compound & symmetry & theory & remark & result \\
\hline
Al0.1875Ga0.8125As0.5625Sb0.4375/In0.875Ga0.125As0.5P0.5 on ZnSe(001) & - & ML-HSE06 + SOC & this method failed a lab check & conduction band lineup (In₀.₈₇₅Ga₀.₁₂₅As₀.₅P₀.₅ measured from Al₀.₁₈₇₅Ga₀.₈₁₂₅As₀.₅₆₂₅Sb₀.₄₃₇₅) -0.62 eV \\
Ti₃Ag₄RuCl₂₀ & P2₁ & ML-r²SCAN & - & rigidity modulus 6.0 GPa \\